Within ML-r²SCAN+D3, S-As-Si-Te-Ga glass (23 at.% As, 18 at.% Si, 15 at.% Te and 7 at.% Ga, balance S) (remark: a learned potential made the glass) is found to have a predicted bandgap without tail states of 1.69 eV.
Within ML-r²SCAN+rVV10, a neutral S vacancy in Cr2TeS5 in P21/c (S-rich) is found to have a formation enthalpy of 1.21 eV.
Within ML-hybrid DFT (HSE06), a (310) slab of ZnCd₂O₂Se in Cmc2₁ (from the bulk band edges) is found to have an IP of 6.41 eV.
Within ML-DFT (r2SCAN), TlV₂O₁₃I₃ in Ima2 is found to have an effective mass (holes) of 3.18 m_e.